compound, space group, case, method, remark, (+1/0) thermodynamic transition level above the valence band edge [eV]
Ba4SeS5, P4/mmm, Se vacancy, ML-HSE06, further charges may be stable, 0.55
Li3CN2, P2_1/c, C on the N site, ML-HSE06, further charges may be stable, 0.50
Bi4Sb2O11, P2/m, H at an interstitial site, ML-DD-RSH-CAM, further charges may be stable, 3.76
titanium pyroarsenate (TiAs2O7), C2/c, H at an interstitial site, ML-DD-RSH-CAM, further charges may be stable, 4.67
MgCd2Te3, Cmc2_1, Te self-interstitial, ML-r2SCAN+rVV10 with HSE06 band edges, further charges may be stable, 0.37
Zr2ON2, I4/mmm, vacancy on the N sublattice, ML-HSE06, further charges may be stable, 2.69
Na8Sr3Li4MgO10, P42/mnm, interstitial Mg, ML-HSE06, further charges may be stable, 4.25
LiSr2ReN4, P2_1/m, Sr on the Li site, ML-r2SCAN with HSE06 band edges, further charges may be stable, 2.84
strontium orthostannate (Sr2SnO4), Cmce, substitutional Sb impurity at the Sn site, ML-r2SCAN with HSE06 band edges, further charges may be stable, 4.21
Al4SnO7, Pmn2_1, substitutional Si impurity at the Al site, ML-DD-RSH-CAM, further charges may be stable, 4.98
TiMg3CN4, I41/a, Te on N's site, ML-HSE06, further charges may be stable, 1.82
foordite tin niobate, -, substitutional W impurity at the Nb site, ML-r2SCAN with HSE06 band edges, further charges may be stable, 1.92
Zn12ZrSi5O24, P1, Si on the Zr site, ML-r2SCAN with HSE06 band edges, further charges may be stable, 1.00
Al2SiO5, P-1, substitutional Cr impurity at the Al site, ML-DD-RSH-CAM, further charges may be stable, 2.07
V2WO8, Cm, substitutional S impurity at the O site, ML-r2SCAN with HSE06 band edges, further charges may be stable, 2.00
orthorhombic copper zinc silicon sulfide, -, substitutional Sb impurity at the Si site, ML-HSE06, further charges may be stable, 1.08